## NdZn11 (I-43m)
ML-DFT (r2SCAN) results
mean ε2 over 800–2500 nm (interband only, no Drude term): 46.1

## Be3 Cu1 Pd2 (P4/mmm, #123)
ML-DFT (r2SCAN) results
mean ε2 over 800–2500 nm (interband only, no Drude term): 25.1

## Al1 Mg3 Rh3 (P2₁/c, #14)
ML-DFT (r2SCAN) results
mean ε2 over 800–2500 nm (interband only, no Drude term): 31.2

## Zr9Sc9Zn4Bi2 (P-31m)
ML-DFT (r2SCAN) results
mean ε2 over 800–2500 nm (interband only, no Drude term): 40.9